Estimates from a network trained on simulations for materials that may not exist.

ML-r²SCAN+rVV10 gives the 1L SnSe/AuAl₂(111) interface a unrelaxed work of separation of 1.16 J/m².